Within ML-r2SCAN, Cs4YCuF10 [Pnma] (at 300 K) is found to have a κ$_L$ (isotopically pure) of 0.58 W/m·K.

Within ML-r2SCAN+U, Ba$_2$AgPuO$_6$ [#87] (at a temperature of 300 K) is found to have a κ$_L$ (isotopically pure) of 1.20 W/m·K.

Within ML-r2SCAN, Ca$_3$ZnGa$_2$P$_6$ [#15] (at a temperature of 300 K) is found to have a κ$_L$ (isotopically pure) of 2.59 W/m·K.

AgPtO(AsO4) [C2/c] (at 300 K) was studied in ML-r2SCAN, where its κ$_L$ (isotopically pure) equals 3.4 W/m·K.

Within ML-r2SCAN, BeCdSi$_2$As$_4$ [#82] (at a temperature of 300 K) is found to have a κ$_L$ (isotopically pure) of 17.2 W/m·K.

Within ML-r2SCAN+D4, ScBe$_8$PS$_{14}$ [#36] (temperature: 300) is found to have an average LTC at 300 K excluding isotope scattering, from r2SCAN Boltzmann transport calculations of 9.4 W/m·K.

MgAl$_2$SiAs$_4$ [#82] (temperature: 300) was studied in ML-r2SCAN+rVV10, where its average LTC at 300 K excluding isotope scattering, from r2SCAN Boltzmann transport calculations equals 34 W/m·K.

Cs3KRb4Li8Se6S2 [P4mm] was studied in ML-r2SCAN, where its average LTC at 300 K excluding isotope scattering, from r2SCAN Boltzmann transport calculations equals 1.14 W/m·K.

MgSrSi$_2$As$_4$ [#82] (at a temperature of 300 K) was studied in ML-r2SCAN, where its κ$_L$ (isotopically pure) equals 1.80 W/m·K.

Within ML-r2SCAN, SrBi2Sb2O9 [Cmc21] (at 300 K) is found to have a κ$_L$ (isotopically pure) of 1.76 W/m·K.

Within ML-r2SCAN+U, cobalt titanate [#148] (at a temperature of 300 K) is found to have a κ$_L$ (isotopically pure) of 9.8 W/m·K.

Within ML-r2SCAN, LaCuNiRhF$_9$ [#70] (at a temperature of 300 K) is found to have a κ$_L$ (isotopically pure) of 1.78 W/m·K.